A fitted model's guesses for real and hypothetical materials (not first-principles results):

At the ML-r2SCAN+U+rVV10 level, KBa2Mn7Br20 (Cmm2) shows a maximum spin moment within an atomic sphere of 4.56 Bohr magnetons.
At the ML-r²SCAN level, CaRhRuAs₂ (I-4m2) shows a maximum spin moment within an atomic sphere of 0.27 Bohr magnetons.
At the ML-r²SCAN level, Ho₂IrCu (P2₁/m) (remark: 4f moments left out) shows a maximum spin moment within an atomic sphere of 0.10 Bohr magnetons.
According to ML-r²SCAN, CaFeHf₂N₄ (Cmcm) has a maximum spin moment within an atomic sphere of 2.56 Bohr magnetons.
At the ML-r2SCAN+U level, Ga₂PdVO₈ (Cmmm) shows a maximum spin moment within an atomic sphere of 0.45 Bohr magnetons.
At the ML-r²SCAN level, TiCo₆Si₄ (P-6m2) shows a maximum spin moment within an atomic sphere of 0.63 Bohr magnetons.
At the ML-r²SCAN level, La₃RuPt₂I₃ (Pm) shows a maximum spin moment within an atomic sphere of 0.50 Bohr magnetons.
At the ML-r²SCAN level, BaMnAuP (P4/nmm) shows a maximum spin moment within an atomic sphere of 3.61 Bohr magnetons.
According to ML-r²SCAN, Zr₂Cu₃Si₄ (P2₁/c) has a maximum spin moment within an atomic sphere of 0.26 Bohr magnetons.
At the ML-r²SCAN level, La2Ir2Se7 (Fd-3m) shows a maximum spin moment within an atomic sphere of 0.28 Bohr magnetons.
At the ML-r²SCAN level, La₃Mn₂Ge₇ (Cmmm) shows a maximum spin moment within an atomic sphere of 3.14 Bohr magnetons.
At the ML-r²SCAN level, TaWMn₄ (P-3m1) shows a maximum spin moment within an atomic sphere of 2.79 Bohr magnetons.
According to ML-r2SCAN+rVV10, BaMnHg₂Se₄ (Cmcm) has a maximum spin moment within an atomic sphere of 4.18 Bohr magnetons.
According to ML-r2SCAN+U, AlCo(PO₄)₂ (P2₁/m) has a maximum spin moment within an atomic sphere of 3.09 Bohr magnetons.
At the ML-r²SCAN level, ZrGa₃Ni₆B₃ (P6/mmm) shows a maximum spin moment within an atomic sphere of 0.26 Bohr magnetons.
According to ML-r²SCAN, Ac₃InRu₂N₆ (C2/m) has a maximum spin moment within an atomic sphere of 0.65 Bohr magnetons.